Machine-learning estimates

| compound | symmetry | system | theory | remark | defect's formation energy in mid-gap, under the growth that favours it [eV] |
|---|---|---|---|---|---|
| GaIrSe3 | R3m | Co on Ir's site | an ML model of the study of a defect (r2SCAN, against HSE06's band edges) | further charges may be stable | 0.03 |